Machine-learning estimates.

Formula; Symmetry; Functional; Largest longitudinal d [pC/N]
MgSc2NiO6; #1; ML-r2SCAN+U and HSE06; 4.3
GdInTe3; #160; ML-r2SCAN+rVV10 and r2SCAN; 7.7
CuCrTiO4; #157; ML-r2SCAN+U and HSE06; 7.8
CaTiV2O8; #119; ML-r2SCAN meta-GGA; 2.5
ordered Mg0.5Cd0.5S; #26; ML-r2SCAN meta-GGA; 8.9
Zr3MoN6; #36; ML-r2SCAN meta-GGA; 2.3
Cu2CdGeOS3; #104; ML-r2SCAN meta-GGA; 6.4
YMg2ScO6; #146; ML-r2SCAN meta-GGA; 5.2
BaCsAuGeS4; C2; ML-r2SCAN+rVV10 and r2SCAN; 6.6
Sr2FeGa3O8; #4; ML-r2SCAN+U and HSE06; 10.4
Ba8AgAs5; #82; ML-r2SCAN+rVV10 and r2SCAN; 5.6
YNbO4; #30; ML-r2SCAN meta-GGA; 13.6
TlMnP3O9; #188; ML-r2SCAN+U and HSE06; 1.3
ScPdBi; #216; ML-r2SCAN meta-GGA; 1.8
Ba6Nb4Sb2O21; #36; ML-r2SCAN meta-GGA; 13.3
Ga2AlAs3; #119; ML-r2SCAN+rVV10 and r2SCAN; 1.6
AgBCr4S8; #216; ML-r2SCAN and PBEsol+U; 1.6
LiVTi2O7; #1; ML-r2SCAN+U and HSE06; 21.2
ordered Hf0.5Zr0.5S3; #6; ML-r2SCAN+rVV10 and r2SCAN; 1.0
Mg3Mn8CdS12; P21212; ML-r2SCAN meta-GGA; 2.6
NaCaTiO3(OH); P21; ML-r2SCAN meta-GGA; 3.2
AlGaSe3; Cc; ML-r2SCAN+rVV10 and r2SCAN; 2.8
BaCaRhBi; #216; ML-r2SCAN+rVV10 and r2SCAN; 5.5
Ca4MnTe5; #82; ML-r2SCAN+rVV10 and HSE06; 21.6
TbAl3(BO3)4; #1; ML-r2SCAN+U and HSE06; 7.0
BaAg2TiS4; #23; ML-r2SCAN meta-GGA; 4.8
Sr3Fe3TaTi2O14; P321; ML-r2SCAN+U and HSE06; 5.5
MgZnSe2; Pmc21; ML-r2SCAN meta-GGA; 4.5
K5Nd4Si4O16F; I-4; ML-r2SCAN meta-GGA; 0.9
Zn2Sn2As3P; #5; ML-r2SCAN meta-GGA; 0.9
K3TlPt2Te4; #5; ML-r2SCAN meta-GGA; 10.5
Fr3SbTe3; #198; ML-r2SCAN+rVV10 and r2SCAN; 3.1